Estimated by a model fitted to DFT

{"compound": "face-centered cubic Rh(100) on top of cubic SrSe(100)", "method": "ML-r²SCAN+rVV10", "remark": "this method failed a lab check: work of separation", "work of separation [J m⁻²]": 1.65}
{"compound": "orthorhombic BaBr₂(100) on top of orthorhombic Ca₂Ge(011)", "method": "ML-r²SCAN+rVV10", "work of separation [J m⁻²]": 0.54}